# Properties predicted by machine learning for known or invented materials (not calculations)

the interface of In0.0625Ga0.9375As0.75P0.25 with In0.5625Ga0.4375As, pseudomorphic on InP(001) was studied in ML-HSE06 + SOC (remark: this method failed a lab check), where its electron barrier from the first layer into the second equals -0.31 eV.

the interface of InAs0.1875P0.8125 with In0.6875Ga0.3125As0.75Sb0.25, pseudomorphic on In0.75Al0.25P(001) was studied in ML-HSE06 + SOC (remark: this method failed a lab check), where its electron barrier from the first layer into the second equals -0.21 eV.